| Crystal | Symmetry | Method | Remark | Result |
|---|---|---|---|---|
| monoclinic Tl2Sn2TaO5 | P2/c | ML-r2SCAN meta-GGA | - | bulk modulus 36.2 GPa |
| LaZrSi2 | C2/c | ML-r2SCAN meta-GGA | - | bulk modulus 97 GPa |
| junction between GaSb0.5As0.5 and Ge, pseudomorphic on InAs(001) | - | ML-HSE06 + spin-orbit coupling | this method failed a lab check | hole barrier from the first layer into the second -0.32 eV |
| Eu2B2OF8 | Cmmm | ML-PBEsol+U | without LO-TO splitting | top optical phonon 1197 cm⁻¹ |